crystal & space group & system & method & wave-like tunneling share of κ_L in percent \\
\hline
CsMg(CO3)F & P-62m & at 300 K & ML-r²SCAN & 17 \\
Na4CuAlAs2 & P1, No. 1 & 300 K & ML-r²SCAN & 17 \\
Y2InVO7 & P1, No. 1 & 300 K & ML-r²SCAN & 21 \\
lithium strontium hexafluoroaluminate & P-31c, No. 163 & 300 K & ML-r²SCAN & 20 \\